# ML estimates for real and hypothetical materials (not first-principles results)

With ML-r2SCAN meta-GGA, we obtain for the (110) facet of LuNiAl4 (space group Cmcm, No. 63) an O adsorption energy (r2SCAN) of -2.6 eV.
With ML-RPBE, we obtain for the (210) facet of PdMoGe (space group Pnma, No. 62) an energy of carbon adsorption with the revised Perdew–Burke–Ernzerhof (RPBE) functional of 2.3 eV.
Calculations on the (211) surface of Zr3Zn5 (space group P4/mmm) with ML-RPBE yield an energy of nitrogen adsorption with the revised Perdew–Burke–Ernzerhof (RPBE) functional of -2.2 eV.
Calculations on the (110) facet of VMo4Sb3 (space group I4/mcm, No. 140) with an ML model of the study of adsorption in HSE06 (starting from r2SCAN's structures) yield a hybrid-DFT (HSE06) adsorption energy for *H of -0.6 eV.
Calculations on the (01-12) facet of RbCo4As2 (space group R-3m, No. 166) with ML-r2SCAN meta-GGA yield a Cl adsorption energy (r2SCAN) of -2.0 eV.
With ML-r2SCAN meta-GGA, we obtain for the (110) surface of AgB2 (space group Fm-3m) a Cl adsorption energy (r2SCAN) of -1.5 eV.
Calculations on the (11-21) facet of ScHf2B6 (space group P6/mmm, No. 191) with an ML model of the study of adsorption in HSE06+D4 (starting from r2SCAN's structures) yield a ΔE_ads(OH) at the HSE06-D4 level of -2.0 eV.
Calculations on the (001) facet of SrIr2Ge2B (space group P4/mmm, No. 123) with ML-r2SCAN meta-GGA yield a r²SCAN adsorption energy of NH3 of -0.8 eV.
With ML-BEEF-vdW, on RPBE's structures, we obtain for the (001) surface of Ba2Fe5Ge4 (space group I41/amd) an E_ads of OH (BEEF-vdW) of -1.5 eV.
Calculations on the (113) facet of Pd8Ga2Te (space group P4/mmm, No. 123) with ML-r2SCAN meta-GGA yield a F adsorption energy (r2SCAN) of -0.2 eV.
With ML-RPBE, we obtain for the (100) facet of MgZn17Ga2P18OsPd (space group P-1, No. 2) an energy of carbon adsorption with the revised Perdew–Burke–Ernzerhof (RPBE) functional of 3.2 eV.
Calculations on the (010) facet of CeZn2Si2 (space group Pm, No. 6) with ML-RPBE yield an energy of oxygen adsorption with the revised Perdew–Burke–Ernzerhof (RPBE) functional of -1.4 eV.
Calculations on the (112) surface of Nb5Ru6Sb (space group Immm) with ML-RPBE yield a ΔE_ads(HCOO) at the RPBE level of -2.4 eV.
With ML-RPBE, we obtain for the (0001) facet of ScRh3Zn2 (space group P-3m1, No. 164) an energy of hydrogen adsorption with the revised Perdew–Burke–Ernzerhof (RPBE) functional of -0.4 eV.
Calculations on the (11-20) facet of Ca2Ag (space group P-62m, No. 189) with ML-RPBE yield an energy of hydrogen adsorption with the revised Perdew–Burke–Ernzerhof (RPBE) functional of -0.6 eV.
With ML-r2SCAN meta-GGA, we obtain for the (001) facet of Ga6NiSb2Pd2Rh5 (space group P4/nmm, No. 129) a r²SCAN adsorption energy of NH3 of -0.6 eV.
Calculations on the (104) surface of CaAg6Sn2 (space group P4/mmm) with an ML model of the study of adsorption in HSE06 (starting from r2SCAN+rVV10's structures) yield a hybrid-DFT (HSE06) adsorption energy for *H of 0.0 eV.
With an ML model of the study of adsorption in HSE06 (starting from r2SCAN's structures), we obtain for the (11-20) facet of AgTaI3Cl3 (space group R3m, No. 160) a hybrid-DFT (HSE06) adsorption energy for *H of 0.6 eV.
With ML-RPBE, we obtain for the (001) facet of GaMoO2 (space group P-1, No. 2) an energy of hydrogen adsorption with the revised Perdew–Burke–Ernzerhof (RPBE) functional of 0.1 eV.
Calculations on the (001) facet of Y5CTe4 (space group I4/m, No. 87) with ML-BEEF-vdW, on RPBE's structures yield an E_ads of CO (BEEF-vdW) of -1.4 eV.
With ML-r2SCAN meta-GGA, we obtain for the (010) facet of Nb6W5Fe (space group Immm, No. 71) a Cl adsorption energy (r2SCAN) of -2.5 eV.
With ML-RPBE, we obtain for the (001) facet of Sc4SeS4 (space group P-1, No. 2) an energy of hydrogen adsorption with the revised Perdew–Burke–Ernzerhof (RPBE) functional of 0.4 eV.
Calculations on the (001) surface of Ba2BeSi3 (space group Fmmm) with ML-RPBE yield an energy of hydrogen adsorption with the revised Perdew–Burke–Ernzerhof (RPBE) functional of -0.3 eV.
With ML-r2SCAN meta-GGA, we obtain for the (100) facet of Sc6CoZn5 (space group Cmmm, No. 65) a r²SCAN adsorption energy of NH2 of -1.8 eV.
Calculations on the (110) facet of HfV2 (space group I-43d, No. 220) with ML-RPBE yield an energy of nitrogen adsorption with the revised Perdew–Burke–Ernzerhof (RPBE) functional of -2.9 eV.
With ML-RPBE, we obtain for the (101) facet of NdPtGa2 (space group P4/nmm, No. 129) an energy of hydrogen adsorption with the revised Perdew–Burke–Ernzerhof (RPBE) functional of -0.3 eV.
With ML-RPBE, we obtain for the (100) facet of MgWCo2 (space group Fm-3m, No. 225) a ΔE_ads(CO) at the RPBE level of -2.0 eV.
With an ML model of the study of adsorption in HSE06+D4 (starting from r2SCAN's structures), we obtain for the (120) facet of LaMg3As3 (space group Pnnm, No. 58) an E_ads(H) from HSE06+D4 of 0.7 eV.
Calculations on the (100) facet of YSc2Pt (space group I-43m, No. 217) with ML-RPBE yield an energy of sulfur adsorption with the revised Perdew–Burke–Ernzerhof (RPBE) functional of -3.8 eV.
With an ML model of the study of adsorption in HSE06 (starting from r2SCAN's structures), we obtain for the (0001) facet of Mg2CdZn3P4 (space group P-3m1, No. 164) a hybrid-DFT (HSE06) adsorption energy for *H of 0.6 eV.
Calculations on the (10-10) facet of BaAgC (space group P-3m1, No. 164) with an ML model of the study of adsorption in HSE06+D4 (starting from r2SCAN's structures) yield an E_ads(O) from HSE06+D4 of -0.5 eV.
With ML-RPBE, we obtain for the (001) facet of Y4Bi3Al16 (space group P4/mmm, No. 123) an energy of nitrogen adsorption with the revised Perdew–Burke–Ernzerhof (RPBE) functional of -0.1 eV.